Surrogate-model predictions

NaBr(110)/RbHoSe2(10-14) interface
functional: ML-estimated r²SCAN+rVV10
W_sep: 0.42 J m-2

Cmcm TiSi2(010) on Fm-3m Rh(100)
functional: ML-estimated r²SCAN+rVV10
W_sep: 5.58 J m-2

AgMg(110) bonded to LaOCl(001) (matlockite type)
functional: ML-estimated r²SCAN+rVV10
remark: this method failed a lab check: a work of adhesion's change between two substrates
W_sep: 0.34 J m-2

Pm-3m BaSnO3(100) on I-42d CuAlTe2(110)
functional: ML-estimated r²SCAN+rVV10
W_sep: 1.41 J m-2

P63/mmc BaAgP(10-10) on F-43m GaN(100)
functional: ML-estimated r²SCAN+rVV10
W_sep: 2.32 J m-2

Ba3SnO(100)/LaSe(100) interface
functional: ML-estimated r²SCAN+rVV10
W_sep: 0.99 J m-2

PrCd(110)/TiIr3(110) interface
functional: ML-estimated r²SCAN+rVV10
W_sep: 4.36 J m-2

C2/m Nb6C5(11-1) on Fd-3m YPt2(111)
functional: ML-estimated r²SCAN+rVV10
W_sep: 3.44 J m-2

Im-3m Na(110) on Fm-3m BaF2(111)
functional: ML-estimated r²SCAN+rVV10
remark: this method failed a lab check: work of separation
W_sep: 0.27 J m-2

V(110) bonded to TaN-terminated Ta2N(10−11) (ε-Fe2N type)
functional: ML-estimated r²SCAN+rVV10
remark: this method has passed no lab check, and failed one on pairs that react
W_sep: 4.22 J m-2

P63/mmc Ti3SiC2(0001) on Pm-3m LaPd3(111)
functional: ML-estimated r²SCAN+rVV10
W_sep: 3.86 J m-2

PtSn(10-10)/Pt(110) interface
functional: ML-estimated r²SCAN+rVV10
W_sep: 3.57 J m-2

Y2BiO2(103)/RbHoO2(10-14) interface
functional: ML-estimated r²SCAN+rVV10
remark: this method failed a lab check: work of separation
W_sep: 0.9 J m-2

P-3m1 SiTe2(01-11) on Fm-3m Ag(111)
functional: ML-estimated r²SCAN+rVV10
W_sep: 0.93 J m-2

BaNbO3(110)/TiAlN2(001) [rock salt (100)] interface
functional: ML-estimated r²SCAN+rVV10
W_sep: 1.7 J m-2

I4/mmm HfH2(112) on P4/mmm CoPt(001)
functional: ML-estimated r²SCAN+rVV10
W_sep: 3.56 J m-2